Surrogate-model predictions

Within estimated r2SCAN+rVV10, I-4 Zr3Te(110) on Pm-3m KMgF3(100) (remark: this method failed a lab check: work of separation) is found to have a work of separation of 0.94 J/m².
the hexagonal Hf5Ge3(10-11)/fluorite-type PtIn2(111) interface was studied in estimated r2SCAN+rVV10, where its work of separation equals 2.34 J/m².
the cubic YZn(110)/hexagonal LaCu2(10-11) interface was studied in estimated r2SCAN+rVV10, where its work of separation equals 2.05 J/m².
Within estimated r2SCAN+rVV10, cerium(001) on a Sr-ended strontium stannate (010) substrate (remark: this method failed a lab check: a work of adhesion's change between two substrates) is found to have a work of separation of 1.53 J/m².
Within estimated r2SCAN+rVV10, the cubic potassium chloride (100)/rhombohedral KErTe2(10-11) interface is found to have a work of separation of 0.23 J/m².
the trigonal silicon ditelluride (01-11)/rhombohedral HgIn(01-12) interface was studied in estimated r2SCAN+rVV10, where its work of separation equals 0.57 J/m².
the hexagonal magnesium(10-11)/cubic lead selenide (100) interface was studied in estimated r2SCAN+rVV10 (remark: this method failed a lab check: work of separation), where its work of separation equals 0.99 J/m².
Pm-3m YPd3(110) on I4/mmm HfH2(112) was studied in estimated r2SCAN+rVV10, where its work of separation equals 3.07 J/m².